Estimates for ideal, clean interfaces

Pm-3m ScAl3(100) on P6322 Ni3N(0001) by ML-r²SCAN+rVV10 => work of interfacial separation 4.3 J/m^2
Pm-3m TbMg(110) covered by Pnma NiGe(101) by ML-r²SCAN+rVV10 => work of interfacial separation 2.74 J/m^2
SrMoO4(112)–Pt3Sn(111) interface by ML-r²SCAN+rVV10 (remark: this method failed a lab check: a work of adhesion's change between two substrates) => work of separation (WoS) 0.67 J/m^2
I4/mmm Ba2ZrO4(001) covered by Pm-3m TmMg(100) by ML-r²SCAN+rVV10 (remark: this method failed a lab check: work of separation) => work of interfacial separation 1.44 J/m^2
I4/m Ti5Se4(100) covered by Pm-3m HfIr3(110) by ML-r²SCAN+rVV10 => work of interfacial separation 3 J/m^2
P4/nmm CaHBr(001) covered by P63/mmc Er(10-10) by ML-r²SCAN+rVV10 (remark: this method failed a lab check: work of separation) => work of interfacial separation 0.41 J/m^2
P21/m NbSe3(10-1) covered by P4/mmm FePt(101) by ML-r²SCAN+rVV10 => work of interfacial separation 1 J/m^2
La2SiO5(100)–La(111) interface by ML-r²SCAN+rVV10 (remark: this method failed a lab check: a work of adhesion's change between two substrates) => work of separation (WoS) 1.28 J/m^2
P4/mmm TiAl(101) covered by I4/mcm Mo5Ge3(100) by ML-r²SCAN+rVV10 => work of interfacial separation 2.8 J/m^2
GaN(11−20)–CuZn(110) interface by ML-r²SCAN+rVV10 (remark: this method failed its lab check) => work of separation (WoS) 1.64 J/m^2
Fd-3m ZrMo2(110) on Cmcm TlI(010) by ML-r²SCAN+rVV10 (remark: this method failed a lab check: work of separation) => work of interfacial separation 1.14 J/m^2
Fm-3m PaAs(100) on Pnma CaSnO3(010) by ML-r²SCAN+rVV10 (remark: this method failed a lab check: work of separation) => work of interfacial separation 2.99 J/m^2
P2/c ZnWO4(010) covered by Im-3m W(110) by ML-r²SCAN+rVV10 (remark: this method failed a lab check: work of separation) => work of interfacial separation 1.68 J/m^2
RhSi(001)–Pt3Sn(111) interface by ML-r²SCAN+rVV10 (remark: this method has passed no lab check, and failed one on pairs that react) => work of separation (WoS) 2.76 J/m^2
R-3 MgTiO3(0001) covered by Fm-3m ScB12(111) by ML-r²SCAN+rVV10 (remark: this method failed a lab check: work of separation) => work of interfacial separation 1.24 J/m^2
P42/mnm GeO2(100) covered by Fm-3m Li3Sb(100) by ML-r²SCAN+rVV10 => work of interfacial separation 1.2 J/m^2
Pnnm CrB4(100) covered by P21/c MoO2(100) by ML-r²SCAN+rVV10 => work of interfacial separation 2.57 J/m^2
Fm-3m Co2MnSi(110) covered by Cmcm ZrGe2(021) by ML-r²SCAN+rVV10 => work of interfacial separation 2.76 J/m^2
P21/c Co2Al9(001) covered by P63/mmc Ti2GaC(0001) by ML-r²SCAN+rVV10 => work of interfacial separation 4.31 J/m^2
Pnma NiSi(001) covered by Fm-3m NiSi2(110) by ML-r²SCAN+rVV10 => work of interfacial separation 2.32 J/m^2
P63/mmc Ti(0001) on I4/mmm MoSi2(110) by ML-r²SCAN+rVV10 => work of interfacial separation 4.72 J/m^2
Cmcm Al2TiO5(010) covered by I4/m Nb5Se4(100) by ML-r²SCAN+rVV10 (remark: this method failed a lab check: work of separation) => work of interfacial separation 0.86 J/m^2
P63/mmc MoSe2(0001) on P-4m2 AlGaAs2(001) [zincblende (100)] by ML-r²SCAN+rVV10 => work of interfacial separation 0.31 J/m^2
C2/m NbSb2(10-1) covered by I41/amd YSi2(101) by ML-r²SCAN+rVV10 => work of interfacial separation 1.54 J/m^2
R-3m AgScO2(11-20) covered by P4/mbm Ta3B2(100) by ML-r²SCAN+rVV10 (remark: this method failed a lab check: work of separation) => work of interfacial separation 2.56 J/m^2
P63mc MoN(10-10) covered by P4/mmm TiAlN2(001) [rock salt (100)] by ML-r²SCAN+rVV10 => work of interfacial separation 3.63 J/m^2
Cmce P(010) covered by Pm-3m Rb3AuO(110) by ML-r²SCAN+rVV10 => work of interfacial separation 0.37 J/m^2
I41/amd Sn(101) covered by Ccce AuSn4(001) by ML-r²SCAN+rVV10 => work of interfacial separation 0.99 J/m^2
V(110) on MoN-ended MoN(11−20) (δ-MoN structure) by ML-r²SCAN+rVV10 (remark: this method has passed no lab check, and failed one on pairs that react) => work of separation (WoS) 5.26 J/m^2
P2/c ScNbO4(010) covered by Pm-3m YAg(110) by ML-r²SCAN+rVV10 (remark: this method failed a lab check: work of separation) => work of interfacial separation 1.82 J/m^2
I-4 Ni3P(110) covered by Fm-3m Pt(100) by ML-r²SCAN+rVV10 => work of interfacial separation 3.55 J/m^2
Fm-3m CaF2(111) covered by Fm-3m Pd(111) by ML-r²SCAN+rVV10 (remark: this method failed a lab check: work of separation) => work of interfacial separation 0.55 J/m^2